Read every value below as a machine-learned estimate of what the stated method would give, not as a calculation or measurement. Some random noise has been added.

Entry for SiGe, ordered as zinc blende (the real alloy is random) containing a single S atom replacing Si and interstitial Pt as nearest neighbours: ML-estimated HSE06 binding energy (separated minus paired, all defects neutral) = 1.0 eV.
Next is the nearest-neighbour pair of substitutional Al on the Si site and Hf at an interstitial site in 3C-SiC, where ML-estimated HSE06 puts the pair binding strength (energy by which the neutral pair lies below its separate neutral constituents) at 2.8 eV.
What does ML-estimated r2SCAN+rVV10 give for the work of adhesion (energy per area to part the interface into relaxed surfaces, leaving the impurity where the energy is lower) of the Y(0001)/rock salt-type HfC(001) interface with 3.7e14 atoms/cm² of P (remark: this method has passed no lab check, and failed one on pairs that react)? 2.51 J/m2.
If you need the best-site segregation energy for the B_i defect at the junction of Ir2Si and Si(111) (remark: an idealized interface), ML-estimated r2SCAN gives -3.70 eV.
Property: interstitial trapping energy (energy before capture minus energy after, neutral charge states throughout); system: the Pt_i defect trapped by a vacancy with four Sn on neighbouring lattice sites in silicon; ML-estimated HSE06 value: 1.4 eV.
